Output of a DFT surrogate for known or invented materials (not first-principles results)

We ran ML-r2SCAN on CdSeO4 (F-43m) and found that its estimated Eg is 3.26 eV.
We ran ML-r²SCAN+rVV10 with HSE06 band edges on the cubic CsH(100)/orthorhombic GeSe(100) heterojunction, fit 2 and found that its band offset VBM(CsH) − VBM(GeSe) is 0.41 eV.
We ran ML-r²SCAN+rVV10 on melt-quenched amorphous B₀.₄₁₈C₀.₁₈₂N₀.₄:H (45 at.% H, density 1.856 g/cm³) (remark: a learned potential made the glass) and found that its formation energy is -0.41 eV per atom.
We ran ML-r2SCAN on the (10-11) Ni₂Ba₃C₆ surface (R-3m, rhombohedral) and found that its work function φ is 2.00 eV.
When Ag₂O₂F₆ (P-1, triclinic) is calculated with ML-r²SCAN+rVV10, the enthalpy of formation is -0.87 eV per atom.
When Zn₃Mg₂Se₂O₃ (P1, triclinic) is calculated with ML-r2SCAN, the average linear thermal expansivity at T = 300 K is 5.9 ×10⁻⁶ K⁻¹.
We ran ML-r2SCAN on PtCu₁₂Zn₂Al₄Sc₂ (Amm2, orthorhombic) and found that its bare plasma frequency ωpl is 4.15 eV.
We ran ML-r2SCAN on a neutral vacant C site (VC) in Sb₂SiO₇C (P-1, triclinic) (μ_C at the C-rich limit) and found that its formation energy is 6.32 eV.